Within ML-DFT-r2SCAN, Sc12Zn2GaAg (space group P2) is found to have an ε_2^inter(1.25 eV) of 32.1. Sr3V3Sb2O14 (space group P-1, no. 2) was studied in ML-DFT-r2SCAN, where its double refraction equals 0.154. Within ML-DFT-r2SCAN, Y2MnC2 (space group C2/m) is found to have a Debye temperature (Θ_D) of 464 K. Y9Tm3Se12S4 (space group Cmmm, no. 65) was studied in ML-DFT-r2SCAN, where its ε_2^inter(5 eV) equals 7.41.